{"compound": "PtZn", "space_group": "P4/mmm", "method": "ML-PBEsol+SOC", "bulk resistivity at room temperature [micro-ohm cm]": 3.66}
{"compound": "N14H8Cl2Bi2", "space_group": "P21/c", "method": "ML-r2SCAN+rVV10", "conduction-band effective mass [m₀]": 2.24}
{"compound": "hexagonal Hf(10-11) on a tetragonal BaTe3(100) substrate", "method": "ML-r2SCAN+rVV10", "remark": "this method failed a lab check", "work of separation per unit area [J m-2]": 2.86}
{"compound": "amorphous GaSiSe (atomic ratio Ga:Si:Se = 8:15:77)", "method": "ML-hybrid DFT (HSE06)", "remark": "a learned potential made the glass", "estimated energy gap excluding band tails [eV]": 2.26}
{"compound": "PtTe2–ZnO(10-10) interface", "method": "ML-r2SCAN with HSE06 band edges", "remark": "this method failed a lab check", "Schottky barrier height for electrons [eV]": 0.50}
{"compound": "La4Sn2Sb", "space_group": "I-42d", "method": "ML-DFT (r2SCAN)", "plasma frequency [eV]": 1.41}
{"compound": "monolayer WSSe (Se side down) on In(101)", "method": "ML-r2SCAN+rVV10", "work of separation without relaxation [J m-2]": 0.40}
{"compound": "Ca2NbO4Cl", "space_group": "Pbcm", "method": "ML-DFT (r2SCAN)", "conduction-band effective mass [m₀]": 1.84}
{"compound": "P4S3", "space_group": "P21/m", "method": "ML-hybrid DFT (HSE06)", "estimated bandgap energy [eV]": 3.19}
{"compound": "CuHgZnBr5", "space_group": "C222", "method": "ML-r2SCAN+rVV10", "E_f [eV per atom]": -0.62}
{"compound": "amorphous Zn–Si–Sn–Zr–O (20 at.% Zn, 10 at.% Si, 8 at.% Sn, 2 at.% Zr and 60 at.% O)", "method": "ML-DFT (r2SCAN)", "remark": "a learned potential made the glass", "dielectric constant κ (static)": 11.3}
{"compound": "GaAs/Al0.75Ga0.25As0.5P0.5 heterojunction (substrate: GaAs(001))", "method": "ML-HSE06+SOC", "remark": "this method failed a lab check", "barrier height for holes going from GaAs to Al0.75Ga0.25As0.5P0.5 [eV]": 0.60}
{"compound": "amorphous GaGeTeSe (atomic ratio Ga:Ge:Te:Se = 12:34:45:9)", "method": "an ML model of a learned potential", "volumetric mass density [g/cm³]": 5.22}
{"compound": "orthorhombic WP2(010)/tetragonal ZnGeAs2(110) interface", "method": "ML-r2SCAN+rVV10 with HSE06 band edges", "remark": "this method failed a lab check", "Schottky barrier height for electrons [eV]": 0.57}
{"compound": "AgZn2AlS4", "space_group": "I-42m", "system": "(101) surface, from the bulk band edges", "method": "ML-DFT (r2SCAN)", "VBM depth below vacuum [eV]": 6.18}
{"compound": "La5O2NS4", "space_group": "C2/m", "system": "Cl atom occupying a S lattice site (Cl_S)", "method": "ML-hybrid DFT (HSE06)", "remark": "further charges may be stable", "charge-state transition level (+/0) referenced to the VBM [eV]": 2.21}
{"compound": "C10H17NO6", "space_group": "P21", "system": "(001) surface, from the bulk band edges", "method": "ML-hybrid DFT (HSE06)", "VBM depth below vacuum [eV]": 6.69}
{"compound": "orthorhombic WTe2(001)/tetragonal Pb2ZrTiO6(100) [perovskite (110)] interface", "method": "ML-r2SCAN+rVV10 with HSE06 band edges", "remark": "this method failed a lab check", "Schottky barrier height for electrons [eV]": 1.74}
{"compound": "AuAl2(111)/ML BiOI junction", "method": "ML-r2SCAN+rVV10", "work of separation without relaxation [J m-2]": 0.34}
{"compound": "MgCdOS", "space_group": "P3m1", "method": "ML-r2SCAN+rVV10", "remark": "without LO-TO splitting", "ω_max(Γ) [cm-1]": 497}
{"compound": "CGeO4", "space_group": "Cm", "system": "C self-interstitial (C_i), defect formation energy minimized over growth conditions", "method": "ML-r2SCAN with HSE06 band edges", "remark": "further charges may be stable", "formation energy (E_F = E_g/2) [eV]": 4.16}
{"compound": "Ru3Ir on amorphous HfO2 with 7 O/nm² between them", "method": "ML-DFT (r2SCAN)", "remark": "a learned potential made the glass; this method failed a lab check", "effective gate work function φ_m,eff [eV]": 5.60}
{"compound": "F-43m BeS(110) on Pm-3m Na3OCl(100)", "method": "ML-r2SCAN+rVV10", "remark": "this method failed a lab check", "work of separation per unit area [J m-2]": 1.12}
{"compound": "Tl(10-10)/ML BiOI junction", "method": "ML-r2SCAN+rVV10", "work of separation without relaxation [J m-2]": 0.32}